Estimates for ideal, clean interfaces

| Formula | Theory | Remark | Work of separation [J m-2] |
|---|---|---|---|
| RbSmO2 (10-14) covered by Ta6S (001) | ML-predicted r²SCAN+rVV10 | this method failed a lab check: work of separation | 1.51 |
| C2/m ZnV2O6(001) on Pnma BeAl2O4(100) | ML-predicted r²SCAN+rVV10 | - | 2.34 |
| PmPo (100) covered by TiRe (110) | ML-predicted r²SCAN+rVV10 | - | 2.54 |
| Im-3m Ta(110) on Fm-3m Au(111) | ML-predicted r²SCAN+rVV10 | - | 4.12 |
| Fm-3m NdTe(100) on I4/mmm In(101) | ML-predicted r²SCAN+rVV10 | - | 0.99 |
| NdPt2 (110) covered by NbAu2 (10-11) | ML-predicted r²SCAN+rVV10 | - | 3.17 |
| SrO (100) covered by B6O (01-12) | ML-predicted r²SCAN+rVV10 | - | 1.66 |
| K3P (10-10) covered by Sn (101) | ML-predicted r²SCAN+rVV10 | this method failed a lab check: work of separation | 0.8 |